Rough figures, taken from calculations and perturbed at random

[approximate HSE06] 4H-carborundum, H_i-V_C complex: (+3/+1) thermodynamic transition level above the valence band edge = 0.65 eV
[approximate HSE06] monoclinic hafnium dioxide [P21/c], migration of the Al_Hf–V_Hf pair, q = -5 (remark: The guest and the vacancy have formal charges of one sign, so they may repel, and be kept together only by the definition): barrier to migration in the [0 0 1] direction = 2.33 eV
[approximate HSE06] corundum (aluminium oxide), Ti_Al-La_Al complex: binding energy of the complex for (La_Al–Ti_Al) (q = 0) formed from La_Al (q = 0) + Ti_Al (q = 0) (isolated defects minus complex) = -0.04 eV